Surrogate-model predictions

## tetragonal Pb2ZrTiO6 (100) [perovskite (110)] covered by cubic ZnAl2O4 (110)
estimated r²SCAN+rVV10 results
work of interfacial separation: 2.97 J m-2